ML-r2SCAN+rVV10 shifted to the HSE06 gap gives BiSnF5 in #99 an estimated excess of the optical onset over the energy gap of 0.296 eV.